Predictions of a model fitted to DFT for real and hypothetical materials

monoclinic Zr2Ir2BiAs (No. 6) by ML-DFT-r2SCAN => predicted direct band gap 0.46 eV
orthorhombic Ba3SnTeS4 (No. 63) by ML-r2SCAN+rVV10 => predicted direct band gap 2.29 eV
hexagonal ordered Ba0.2Sr0.8O (No. 194) by ML-GW (G₀W₀@r2SCAN) => predicted direct band gap 5.12 eV
triclinic ordered KRb2Al0.75Ga0.25Sb2 (No. 1) by ML-r2SCAN+rVV10 => predicted direct band gap 1.26 eV
NaOsF6 (R-3) by ML-DFT-HSE06 => predicted direct band gap 3.73 eV
tetragonal RbPa2O5F (No. 123) by ML-DFT-HSE06 => predicted direct band gap 4.91 eV
tetragonal BaAgTeF (No. 129) by ML-GW (G₀W₀@r2SCAN) => predicted direct band gap 2.92 eV
cubic magnesium fluorotitanate (MgTiF6) (No. 225) by ML-DFT-r2SCAN => predicted direct band gap 5.30 eV
monoclinic Mg5CoO6 (No. 12) by ML-DFT-HSE06 => predicted direct band gap 4.70 eV
tetragonal Ga4SiTe4 (No. 82) by ML-DFT-HSE06 => predicted direct band gap 1.80 eV
monoclinic Sr4GeS2 (No. 6) by ML-DFT-HSE06 => predicted direct band gap 0.87 eV
Bi2NiO4 (P4/ncc) by ML-DFT-HSE06 => predicted direct band gap 2.77 eV